Estimated by a model fitted to DFT

* zinc-blende InP, 1NN complex of substitutional Hf on the In site with substitutional Mg on the In site: estimated HSE06 binding energy (positive if they attract) (Hf_In(+1) + Mg_In(-1) → Hf_In–Mg_In(0)) 0.29 eV
* 4H-SiC, N_Si substitution paired with an extra, interstitial Mn atom: ML-estimated HSE06 binding energy of the neutral pair 2.61 eV
* zinc-blende CdTe, complex of Si at a site normally held by Cd and the V_Te defect at nearest-neighbour separation: estimated HSE06 binding energy (positive if they attract) (Fermi level at mid-gap) -0.56 eV
* wurtzite ZnO in P63mc, extra Zn atom between lattice sites and interstitial H on neighbouring sites: ML-predicted HSE06 energy released by the reaction H_i(+1) + Zn_i(+2) → H_i–Zn_i(+3) -0.88 eV
* beta-Si3N4 in P63/m, Y on Si's site next to interstitial Si: ML-predicted HSE06 Fermi-level-dependent binding energy at the conduction band's bottom -0.2 eV
* zinc-blende GaP in F-43m, S on P's site next to a vacancy of P: estimated HSE06 neutral complex dissociation energy 1.83 eV
* silicon, nearest-neighbour configuration of the Si_i defect and N at an interstitial site: ML-predicted HSE06 binding energy of the complex formed via N_i(-1) + Si_i(0) → N_i–Si_i(-1) 2.8 eV
* monoclinic HfO2 in P21/c, molybdenum substituting for hafnium paired with a tantalum atom occupying a hafnium site: surrogate HSE06 binding energy (positive if they attract) (between neutral defects) 0.23 eV
* monoclinic ZrO2, nearest-neighbor pair of an extra, interstitial zirconium atom and a phosphorus atom occupying a zirconium site: ML-predicted HSE06 Fermi-level-dependent binding energy at the conduction band's bottom 2.56 eV
* hexagonal La2O3 in P-3m1, nearest-neighbor pair of a nitrogen interstitial and silver in place of one lanthanum atom: ML-estimated HSE06 binding energy (positive if they attract) (Fermi level at the conduction band's bottom) 0.13 eV
* zinc-blende BAs, Mg on B's site next to interstitial Cl: estimated HSE06 pair binding energy for a Fermi level at the conduction band's bottom 0.11 eV
* tetragonal SnO, Be interstitial paired with a Na atom at an interstitial site: ML-estimated HSE06 energy released by the reaction Be_i(+2) + Na_i(+1) → Be_i–Na_i(+3) -0.29 eV